Surrogate-model predictions for materials that may not exist (not simulated directly):

- magnesium sulfide (space group Fm-3m), Mg vacancy hopping, ion charge: 2, path: the easiest: ML-r2SCAN on a learned potential's paths migration barrier 1.21 eV
- CsEuV2O7 (space group P2_1/c): ML-r²SCAN hole mass 15.8 m_e
- Cu11Mn13O32 (space group C2/m), (11-2) surface: ML-GGA-PBEsol work function 5.38 eV
- Ba3GeSe4 (space group Pm): ML-r2SCAN+rVV10 hole mass 1.20 m_e
- Ca3LaSc6Ga13Ni3 (space group P-1), (010) surface: ML-r²SCAN work function 3.45 eV
- Th2B2C3 (space group C2/m), (100) face: ML-GGA-PBEsol work function 3.65 eV
- CuTaS3 (space group P2_1/m): ML-r2SCAN+rVV10 and HSE06 static dielectric constant 20.7
- In0.5Ga0.5As0.9375Sb0.0625/GaSb heterojunction on a (001) GaSb substrate: ML-HSE06 + spin-orbit coupling (remark: this method failed a lab check) hole barrier from the first layer into the second -0.34 eV
- non-crystalline Hf0.69Al0.16Zr0.15O1.92: ML-r2SCAN+rVV10 (remark: a learned potential made the glass) density 8.13 g/cm³
- KCl(100) (Fm-3m) on C(100) (Fd-3m): ML-r2SCAN+rVV10 (remark: this method failed a lab check) work of separation 0.31 J/m²
- KNaOsF6 (space group P312): ML-optB86b-vdW estimated band gap 0.41 eV
- P63mc BeO(10-10) on Cmce Ba2PdF6(100): ML-r2SCAN+rVV10 with HSE06 band edges valence offset (film less substrate) 0.08 eV